Machine-learning estimates, not calculations

Calculations on the vacancy–yttrium complex (VHf–YHf) in m-HfO₂ with ML-predicted hybrid DFT (HSE06) yield a binding energy (positive if they attract) (Y_Hf(-1) + v_Hf(+1) → Y_Hf–v_Hf(0)) of 0.67 eV.
Calculations on As on Si's site next to interstitial Be in 4H-SiC [P63mc] with ML-estimated hybrid DFT (HSE06) (remark: shallow levels aren't counted) yield a transition level above valence band (+3/+1) of 1.32 eV.